Estimates, from a fitted model

Columns: ML-estimated band gap [eV]; ML-estimated linear thermal expansion coefficient [×10⁻⁶ K⁻¹]; ML-estimated shear modulus [GPa]; ML-estimated Debye temperature θ_D [K]; ML-estimated atomic volume [Å³]
GaN0.12As0.88: 1.10 6.5 48.2 350 21.1
Na₂Bi₄Se₄O₁₉: 3.59 16 29.7 290 14.01
K₆Sr₉As₈: 1.09 21 16.4 220 32.9
K₂.₈₅Na₀.₁₅Ga₃Ge₇Se₂₀: 2.35 14 13.2 190 27.2
Fe₀.₀₆Ni₀.₉₄C₂S₂N₂: 2.56 17 14.3 260 16.49
SrTbCuS3: 2.43 14 32.9 290 21.8
Sr6.6Pd0.4B3O9F5: 3.36 13 34.2 380 14.07
CsMgAsO₄: 5.57 17 22.1 300 17.51
Cs₂La₂Cu₂Se₅: 2.11 20 16.0 180 30.1
PbO₀.₉₉I₀.₀₁: 2.32 20 16.1 160 20.0
SnS₀.₆₂Se₀.₃₈: 1.00 15 21.3 210 25.2
Ge0.1Pb0.9Se0.8S0.2: 0.31 20 24.3 170 27.8
Cs₆KScTe₂Cl₁₈: 3.10 38 6.7 150 32.2
Eu₃Ti₂(GeO₄)₃: 1.87 7.6 55 420 13.06
Sn₀.₂Te₀.₄Pb₀.₈Se₀.₆: 0.11 21 24.9 180 30.2
Zn₀.₉₉Sr₀.₀₁WO₄: 3.73 9 52 370 11.26
Ba₂H₃Br₀.₂I₀.₈: 3.04 20 17.2 210 23.2
Tl₂.₀₅Mn₀.₉₃₁Ga₀.₀₄₉Sn₀.₉₉Se₄: 1.19 10 12.4 150 27.9
Rb₀.₇₅K₀.₂₅Zn₄B₃O₉: 2.60 12 29.3 370 12.93
RbCaYS₃: 3.89 15 28.6 300 26.0
TbTlSe₄: 1.22 14 19.0 180 26.9
KHoTe₂: 2.36 18 18.8 190 34.8
Sc₀.₇₅NbFe₀.₂₅Pb₂O₆: 2.64 6.6 53 340 13.36
Ba₃LaCo₀.₇Rh₀.₃O₆: 1.55 13 41.8 300 16.80